Neural-network predictions for possibly hypothetical materials

monoclinic Zn2Ge2As3P in C2, substitutional aluminum impurity at the zinc site (Al_Zn) | ML-HSE06 (remark: further charges may be stable) | transition level above valence band (+1/0) 1.36 eV
CaAl3BSe7 in Fd-3m, interstitial Se, in the growth that favours it most | ML-r²SCAN with HSE06 band edges (remark: further charges may be stable) | formation energy with Fermi level in mid gap 1.22 eV